{"formula": "SrBeAsF", "sg": "P4/nmm", "xc": "ML-r2SCAN shifted to the HSE06 gap", "refractive index at 589 nm (along c)": 2.49}
{"formula": "LuPoCl", "sg": "Pmmn", "xc": "ML-r2SCAN+rVV10 shifted to the HSE06 gap", "refractive index at 589 nm (along c)": 2.58}
{"formula": "Sn2NiF4", "sg": "Cmmm", "xc": "ML-r2SCAN shifted to the HSE06 gap", "refractive index at 589 nm (along c)": 2.23}
{"formula": "YGa₃(BO₃)₄", "sg": "R32", "xc": "ML-r2SCAN shifted to the HSE06 gap", "refractive index at 589 nm (along c)": 1.73}
{"formula": "Rb₃Sb₇O₉S₃", "sg": "P6₃", "xc": "ML-r2SCAN shifted to the HSE06 gap", "refractive index at 589 nm (along c)": 2.22}
{"formula": "strontium tantalum oxide (Sr₄Ta₂O)", "sg": "P222₁", "xc": "ML-r2SCAN shifted to the HSE06 gap with spin–orbit coupling", "refractive index at 589 nm (along c)": 3.03}
{"formula": "calcium magnesium antimonide (Ca₂MgSb₂)", "sg": "Amm2", "xc": "ML-r2SCAN+rVV10 shifted to the HSE06 gap", "refractive index at 589 nm (along c)": 3.83}
{"formula": "radium calcium copper nitride (RaCa₄Cu₂N₄)", "sg": "P4/ncc", "xc": "ML-r2SCAN shifted to the HSE06 gap", "refractive index at 589 nm (along c)": 2.96}
{"formula": "magnesium aluminum telluride (MgAl₂Te₄)", "sg": "Imma", "xc": "ML-r2SCAN+rVV10 shifted to the HSE06 gap", "refractive index at 589 nm (along c)": 3.21}
{"formula": "Na3CuO2", "sg": "Aem2", "xc": "ML-r2SCAN+U shifted to the HSE06 gap", "refractive index at 589 nm (along c)": 1.82}
{"formula": "BaNaB₂AsS₆", "sg": "Cccm", "xc": "ML-r2SCAN shifted to the HSE06 gap", "refractive index at 589 nm (along c)": 2.35}
{"formula": "lithium indium palladium fluoride (LiInPdF₆)", "sg": "P4₂nm", "xc": "ML-r2SCAN shifted to the HSE06 gap", "refractive index at 589 nm (along c)": 1.57}
{"formula": "ErO(OH)", "sg": "P21/m", "xc": "ML-r2SCAN shifted to the HSE06 gap", "refractive index at 589 nm (along c)": 1.86}
{"formula": "Tm3MgTl3Se6S", "sg": "Cc", "xc": "ML-r2SCAN+rVV10 shifted to the HSE06 gap", "refractive index at 589 nm (along c)": 3.00}
{"formula": "Gd2(CN2)NCl", "sg": "Cmmm", "xc": "ML-r2SCAN shifted to the HSE06 gap", "refractive index at 589 nm (along c)": 2.31}
{"formula": "Rb₂CdBr₂Cl₂", "sg": "I4/mmm", "xc": "ML-r2SCAN+rVV10 shifted to the HSE06 gap", "refractive index at 589 nm (along c)": 1.77}
{"formula": "bismuth gallium oxide (BiGaO₃)", "sg": "Pna2₁", "xc": "ML-r2SCAN shifted to the HSE06 gap", "refractive index at 589 nm (along c)": 2.30}
{"formula": "AgGaP₂N₆", "sg": "Pbca", "xc": "ML-r2SCAN+rVV10 shifted to the HSE06 gap", "refractive index at 589 nm (along c)": 2.14}
{"formula": "Cu₁₅IrB₁₆S₃₂", "sg": "P4̄", "xc": "ML-r2SCAN shifted to the HSE06 gap", "refractive index at 589 nm (along c)": 3.02}
{"formula": "ordered K₁.₅Rb₁.₅GaP₂", "sg": "P4/nmm", "xc": "ML-r2SCAN shifted to the HSE06 gap", "refractive index at 589 nm (along c)": 2.93}
{"formula": "magnesium gallium selenide (MgGa₂Se₄)", "sg": "Cccm", "xc": "ML-r2SCAN+rVV10 shifted to the HSE06 gap", "refractive index at 589 nm (along c)": 2.76}
{"formula": "cobalt manganese copper oxide (Co₂MnCuO₅)", "sg": "Ima2", "xc": "ML-r2SCAN+U shifted to the HSE06 gap", "refractive index at 589 nm (along c)": 2.84}
{"formula": "SrAg3GaSe4", "sg": "Ccc2", "xc": "ML-r2SCAN+rVV10 shifted to the HSE06 gap", "refractive index at 589 nm (along c)": 2.91}
{"formula": "sodium gadolinium titanium oxide (NaGdTi₂O₆)", "sg": "Pmn2₁", "xc": "ML-r2SCAN shifted to the HSE06 gap", "refractive index at 589 nm (along c)": 2.31}
{"formula": "AgH₂SBr", "sg": "Pmma", "xc": "ML-r2SCAN shifted to the HSE06 gap with spin–orbit coupling", "refractive index at 589 nm (along c)": 2.08}
{"formula": "Gd2Y3TiAl12BrN18", "sg": "P-1", "xc": "ML-r2SCAN shifted to the HSE06 gap", "refractive index at 589 nm (along c)": 2.25}
{"formula": "Cd2InSbO6", "sg": "R3", "xc": "ML-r2SCAN+U shifted to the HSE06 gap", "refractive index at 589 nm (along c)": 2.07}
{"formula": "cesium lithium gallium sulfide (CsLi₂GaS₃)", "sg": "Pnma", "xc": "ML-r2SCAN shifted to the HSE06 gap", "refractive index at 589 nm (along c)": 2.07}
{"formula": "CsSi3O(PO4)(P2O7)2", "sg": "Cm", "xc": "ML-r2SCAN shifted to the HSE06 gap", "refractive index at 589 nm (along c)": 1.55}
{"formula": "rubidium sodium plutonium oxide (Rb₂NaPu₃O₁₂)", "sg": "R3̄m", "xc": "ML-r2SCAN shifted to the HSE06 gap", "refractive index at 589 nm (along c)": 2.11}
{"formula": "silver gallium titanium oxide (AgGaTiO₄)", "sg": "I4̄", "xc": "ML-r2SCAN shifted to the HSE06 gap", "refractive index at 589 nm (along c)": 1.88}
{"formula": "CsGeSbTe3", "sg": "Cmc21", "xc": "ML-r2SCAN+rVV10 shifted to the HSE06 gap", "refractive index at 589 nm (along c)": 4.23}